Estimates from a network trained on simulations for materials that may not exist (not calculations)

crystal; symmetry; method; result
C2/m Al2O3(100) on I-42d CuInS2(101); -; ML-r2SCAN+rVV10 with HSE06 band edges; valence offset (film less substrate) -2.31 eV
MgSc2Se3; Immm; ML-r²SCAN; plasma frequency 3.92 eV